Within ML-r²SCAN+rVV10 with HSE06 band edges, the cubic SrTiO3(100)/tetragonal InGaP2(001) [zincblende (100)] heterointerface, lattice match 4 is found to have a band offset VBM(SrTiO3) − VBM(InGaP2) of -1.99 eV. the orthorhombic Ca2Ge(100)/hexagonal MoS2(0001) heterointerface was studied in ML-r²SCAN+rVV10 with HSE06 band edges, where its band offset VBM(Ca2Ge) − VBM(MoS2) equals 1.16 eV. Within ML-r²SCAN+rVV10 with HSE06 band edges, the cubic GaSb(110)/orthorhombic LaYO3(100) heterointerface is found to have a band offset VBM(GaSb) − VBM(LaYO3) of 3.35 eV. Within ML-r²SCAN+rVV10 with HSE06 band edges, C2/c NdB3O6(10-1) on F-43m CuI(100), fit 2 (remark: 4f levels left out) is found to have a band offset VBM(NdB3O6) − VBM(CuI) of -3.16 eV. Within ML-r²SCAN+rVV10 with HSE06 band edges, the 4H-CdBr2(0001) [4H polytype]/β-BaB2O4(11-20) heterointerface is found to have a band offset VBM(CdBr2) − VBM(BaB2O4) of -1.07 eV. the tetragonal PrOCl(001)/tetragonal BaZrN2(001) heterointerface was studied in ML-r²SCAN+rVV10 with HSE06 band edges (remark: 4f levels left out), where its band offset VBM(PrOCl) − VBM(BaZrN2) equals -4.75 eV. the cubic ScPdSb(100)/defect chalcopyrite ZnAl2Te4(100) heterointerface was studied in ML-r²SCAN+rVV10 with HSE06 band edges, where its band offset VBM(ScPdSb) − VBM(ZnAl2Te4) equals 1.28 eV. Within ML-r²SCAN+rVV10 with HSE06 band edges, the orthorhombic Sb2Se3(100)/hexagonal BaAgSb(0001) heterointerface is found to have a band offset VBM(Sb2Se3) − VBM(BaAgSb) of -1.58 eV. the orthorhombic KCuO2(110)/orthorhombic CaB2O4(001) heterointerface was studied in ML-r²SCAN+rVV10 with HSE06 band edges, where its band offset VBM(KCuO2) − VBM(CaB2O4) equals 0.99 eV. P-421m AgYTe2(100) on Pna21 CdP2(100) was studied in ML-r²SCAN+rVV10 with HSE06 band edges, where its band offset VBM(AgYTe2) − VBM(CdP2) equals 0.03 eV. Within ML-r²SCAN+rVV10 with HSE06 band edges, the loellingite FeAs2(101)/cubic MgTe2(100) heterointerface is found to have a band offset VBM(FeAs2) − VBM(MgTe2) of 0.19 eV. the orthorhombic GaO2H(100)/cubic BaO(100) heterointerface was studied in ML-r²SCAN+rVV10 with HSE06 band edges, where its band offset VBM(GaO2H) − VBM(BaO) equals -3.79 eV. the TiO2(101) [I41/amd]/orthorhombic TiP2S6(110) heterointerface was studied in ML-r²SCAN+rVV10 with HSE06 band edges, where its band offset VBM(TiO2) − VBM(TiP2S6) equals -1.58 eV. Fm-3m K2S(110) on F-43m GaAs(110) was studied in ML-r²SCAN+rVV10 with HSE06 band edges, where its band offset VBM(K2S) − VBM(GaAs) equals -2.04 eV. Within ML-r²SCAN+rVV10 with HSE06 band edges, the hexagonal MoTe2(0001)/rhombohedral Bi2GeTe4(0001) heterointerface is found to have a band offset VBM(MoTe2) − VBM(Bi2GeTe4) of -0.01 eV. Within ML-r²SCAN+rVV10 with HSE06 band edges, F-43m AlSb(110) on P-3m1 MgBr2(0001) is found to have a band offset VBM(AlSb) − VBM(MgBr2) of 2.90 eV.